Rough figures, taken from calculations and perturbed at random

Compound; Space group; Case; Functional; Remark; Result
monoclinic ordered Hf0.5Zr0.5O2; Pc; pair made of a substitutional yttrium impurity at the zirconium site and a substitutional nitrogen impurity at the oxygen site, ordered alloy; approximate HSE06 hybrid DFT; -; transition level above valence band (0/-2) 1.82 eV
ZnO; -; pair made of a substitutional chlorine impurity at the oxygen site and a substitutional aluminum impurity at the zinc site; approximate HSE06 hybrid DFT; -; binding energy (positive if they attract) (Al_Zn(+1) + Cl_O(+1) → Al_Zn–Cl_O(+2)) -0.65 eV
GaAs; -; pair made of interstitial hydrogen and a substitutional zinc impurity at the gallium site; approximate HSE06 hybrid DFT; -; binding energy (positive if they attract) (between neutral defects) 2.11 eV
α-quartz SiO2; P3221; pair made of interstitial oxygen and interstitial hydrogen; approximate HSE06 hybrid DFT; -; binding energy (positive if they attract) (H_i(+1) + O_i(-2) → H_i–O_i(-1)) 4.28 eV
monoclinic HfO2; -; pair made of interstitial copper and a substitutional tin impurity at the hafnium site; approximate HSE06 hybrid DFT; -; binding energy (positive if they attract) (Sn_Hf(0) + Cu_i(+3) → Sn_Hf–Cu_i(+3)) 0.51 eV
β-Si3N4; -; pair made of a vacancy on the silicon sublattice and a substitutional oxygen impurity at the nitrogen site; approximate HSE06 hybrid DFT; "the host may rearrange around O_N–v_Si(+1); O_N–v_Si can rearrange into a lower defect; v_Si can rearrange into a lower defect"; binding energy (positive if they attract) (Fermi level at the valence band's top) 1.93 eV
HfSiO4; I41/amd; P on Si's site next to Ti on Hf's site; approximate HSE06 hybrid DFT; "P_Si–Ti_Hf(-5) may not be converged; some electrons of P_Si(-3) may be the host's own"; binding energy (positive if they attract) (P_Si(-3) + Ti_Hf(-2) → P_Si–Ti_Hf(-5)) -0.79 eV
tetragonal SrTiO3; I4/mcm; pair made of a substitutional scandium impurity at the titanium site and a substitutional aluminum impurity at the titanium site; approximate HSE06 hybrid DFT; "sensitive to the host's soft mode; the perfect host can distort, which the reference lacks; the host may rearrange around Al_Ti–Sc_Ti(0)"; transition level above valence band (0/-2) 0.94 eV